Estimates for ideal, clean interfaces

surrogate r2SCAN+rVV10 predicts that tetragonal iron platinum (101) with a tetragonal Zr2Ni(110) overlayer has a work of separation per unit area of 4.3 J/m².

surrogate r2SCAN+rVV10 predicts that monoclinic indium tantalate (010) with a ferroelectric orthorhombic hafnium oxide (100) overlayer has a work of separation per unit area of 2.7 J/m².

surrogate r2SCAN+rVV10 gives cubic Co2MnGa(100) with a cubic niobium carbide (100) overlayer a work of separation per unit area of 3.3 J/m².

surrogate r2SCAN+rVV10 gives cubic V3Ge(111) with a trigonal Sb2Te(0001) overlayer a work of separation per unit area of 2.5 J/m².

surrogate r2SCAN+rVV10 predicts that monoclinic HgCdO2(11-1) with an orthorhombic Cs2P3(001) overlayer has a work of separation per unit area of 0.5 J/m².

surrogate r2SCAN+rVV10 gives Fm-3m Ir(110) on R-3m KHoS2(0001) (remark: this method failed a lab check: work of separation) a work of separation per unit area of 0.7 J/m².

surrogate r2SCAN+rVV10 gives P6/mmm NbAu2(10-10) on P63/mmc MoTe2(0001) (remark: this method failed a lab check: work of separation) a work of separation per unit area of 1.4 J/m².

surrogate r2SCAN+rVV10 predicts that rhombohedral nickel carbide (01-12) with a hexagonal titanium(10-10) overlayer has a work of separation per unit area of 5.4 J/m².

surrogate r2SCAN+rVV10 predicts that marcasite-type nickel diantimonide (010) with a tetragonal Hf5Te4(100) overlayer has a work of separation per unit area of 1.2 J/m².

surrogate r2SCAN+rVV10 predicts that cubic dititanium carbide (110) with an orthorhombic copper monotelluride (001) overlayer has a work of separation per unit area of 2.4 J/m².

surrogate r2SCAN+rVV10 predicts that cubic TiRu(110) with a cubic ZrRh3(110) overlayer has a work of separation per unit area of 4.9 J/m².

surrogate r2SCAN+rVV10 predicts that P42/mnm SnO2(101) on Fm-3m SrF2(111) has a work of separation per unit area of 1.3 J/m².

surrogate r2SCAN+rVV10 predicts that R-3m LiPb(01-12) on Fm-3m Co2MnSi(110) has a work of separation per unit area of 1.9 J/m².

surrogate r2SCAN+rVV10 predicts that cubic ScPt3(111) with a rhombohedral Ti5Al2C3(0001) overlayer has a work of separation per unit area of 4.8 J/m².

surrogate r2SCAN+rVV10 gives cubic lanthanum nitride (100) with a hexagonal aluminum diboride (10-12) overlayer (remark: this method failed a lab check: work of separation) a work of separation per unit area of 1.9 J/m².

surrogate r2SCAN+rVV10 gives hexagonal LiPd(10-11) with a cubic lanthanum dihydride (111) overlayer a work of separation per unit area of 1.7 J/m².

surrogate r2SCAN+rVV10 gives CsCl-type HoHg(110) with a rhombohedral Pt2Te3(0001) overlayer a work of separation per unit area of 1.5 J/m².

surrogate r2SCAN+rVV10 predicts that orthorhombic Y3Ge5(001) with a hexagonal rhenium(10-10) overlayer has a work of separation per unit area of 3.8 J/m².

surrogate r2SCAN+rVV10 gives Pcca BiGaO3(001) on Fd-3m La2Zr2O7(110) a work of separation per unit area of 0.8 J/m².

surrogate r2SCAN+rVV10 predicts that rhombohedral RbTmS2(0001) with a hexagonal Nb2AlC(0001) overlayer (remark: this method failed a lab check: work of separation) has a work of separation per unit area of 0.5 J/m².

surrogate r2SCAN+rVV10 predicts that rhombohedral Ba2NF(10-14) with a CsCl-type PrHg(110) overlayer (remark: this method failed a lab check: work of separation) has a work of separation per unit area of 1.1 J/m².

surrogate r2SCAN+rVV10 predicts that Fd-3m PrPt2(110) on Cmcm TaB(001) has a work of separation per unit area of 3.8 J/m².

surrogate r2SCAN+rVV10 gives P6/mmm YCu5(10-10) on Pnma BaCu2S2(100) (remark: this method failed a lab check: work of separation) a work of separation per unit area of 2.9 J/m².

surrogate r2SCAN+rVV10 gives monoclinic zirconium tritelluride (10-1) with a bcc tantalum(110) overlayer a work of separation per unit area of 2.4 J/m².

surrogate r2SCAN+rVV10 predicts that I4/m Nb5Te4(110) on F-43m BN(100) (remark: this method failed a lab check: work of separation) has a work of separation per unit area of 1.3 J/m².

surrogate r2SCAN+rVV10 predicts that hafnium(0001) on top of calcium tungstate (112) (scheelite type) (remark: this method failed a lab check: a work of adhesion's change between two substrates) has an interface separation energy of 2 J/m².

surrogate r2SCAN+rVV10 gives Pm-3m Ni3Si(111) on Fm-3m Li2Se(111) (remark: this method failed a lab check: work of separation) a work of separation per unit area of 0.8 J/m².

surrogate r2SCAN+rVV10 predicts that Fm-3m Co2MnSi(110) on Fm-3m PtIn2(110) has a work of separation per unit area of 2.6 J/m².

surrogate r2SCAN+rVV10 predicts that P4/mmm MnIr(112) on Fm-3m Cu(110) has a work of separation per unit area of 3.5 J/m².

surrogate r2SCAN+rVV10 predicts that orthorhombic Cu3Sn(001) with a tetragonal dimolybdenum boride (001) overlayer has a work of separation per unit area of 3.4 J/m².

surrogate r2SCAN+rVV10 predicts that hexagonal YCu5(10-10) with a hexagonal dihafnium sulfide (0001) overlayer has a work of separation per unit area of 3.6 J/m².

surrogate r2SCAN+rVV10 predicts that orthorhombic gadolinium aluminate (001) with a rhombohedral MgPdF6(01-12) overlayer has a work of separation per unit area of 2.9 J/m².